Estimates from a network trained on simulations:

| Formula | Space group | System | Theory | Remark | Result |
|---|---|---|---|---|---|
| Mn₄ZnB₂AsPd₁₁ | P2₁ | - | ML-DFT-r2SCAN | - | bulk modulus 152 GPa |
| RuY on an a-HfO₂ substrate | - | - | ML-DFT-r2SCAN | a learned potential made the glass | unrelaxed work of adhesion 3.25 J/m² |
| Cu₂SO₄(011) surface | Fddd | from the bulk band edges | ML-r²SCAN+rVV10 | - | VBM depth below vacuum 5.18 eV |
| amorphous tin titanium aluminum indium oxide (Ti/(Sn+Ti+Al+In) = 0.16, Al/(Sn+Ti+Al+In) = 0.16, In/(Sn+Ti+Al+In) = 0.1) | - | - | ML-r²SCAN+rVV10 | a learned potential made the glass | material density 5.84 g/cm³ |